Values estimated by a neural network for known or invented materials:

ML-r2SCAN gives Sc3Ni8Zn (space group R3m) a lightness (L*) of 81.5.
ML-r2SCAN predicts that Sc6RuMn5 (space group Cmmm) has a lightness (L*) of 72.1.
ML-r2SCAN gives YFe3Rh4 (space group P4/mmm) a lightness (L*) of 80.8.
ML-r2SCAN gives Pd6NbO8 (space group Fm-3m) a lightness (L*) of 63.1.
ML-r2SCAN predicts that Ti3ZnGa2 (space group P4/mmm) has a lightness (L*) of 75.4.
ML-r2SCAN gives Mn3Ta2Nb7 (space group Immm) a lightness (L*) of 81.8.
ML-r2SCAN gives HfTiZn2 (space group P4/mmm) a lightness (L*) of 78.8.
ML-r²SCAN+rVV10 gives Rh3Te8 (space group R-3) a lightness (L*) of 76.5.
ML-r2SCAN gives Ag3AuCd4 (space group I4/mmm) a lightness (L*) of 88.1.
ML-r²SCAN+rVV10 gives ZnRh3O4 (space group R3m) a lightness (L*) of 65.6.
ML-r²SCAN+rVV10 predicts that YbMg2Bi2 (space group P-3m1) has a lightness (L*) of 69.4.
ML-r2SCAN gives Y2Pd3Si6 (space group P-62m) a lightness (L*) of 76.0.
ML-r2SCAN gives Cu2Pt4Ge3Bi (space group P-4m2) a lightness (L*) of 81.1.
ML-r2SCAN gives ErBaGa (space group Pnma) a lightness (L*) of 77.2.
ML-r2SCAN predicts that CaSb (space group Pbcm) has a lightness (L*) of 69.9.
ML-r2SCAN predicts that Ag5ZnIn (space group Cmcm) has a lightness (L*) of 89.4.
ML-r2SCAN gives Na5Ga (space group Cmmm) a lightness (L*) of 87.8.
ML-r2SCAN predicts that ZrCo5Rh4 (space group P4/m) has a lightness (L*) of 82.4.
ML-r2SCAN predicts that ErGa5Ni6 (space group Ibam) has a lightness (L*) of 76.3.
ML-r2SCAN gives Ba2Pd3Sn4 (space group Fmmm) a lightness (L*) of 77.6.
ML-r²SCAN+rVV10 predicts that Y7SbSe5 (space group Cmcm) has a lightness (L*) of 71.4.
ML-r²SCAN+rVV10 gives Sr18Sc2RhOF2 (space group Immm) a lightness (L*) of 78.7.
ML-r2SCAN predicts that LaTaIn5B4Ru10 (space group C2) has a lightness (L*) of 75.5.
ML-r2SCAN gives SmNi3B2 (space group P6/mmm) a lightness (L*) of 76.6.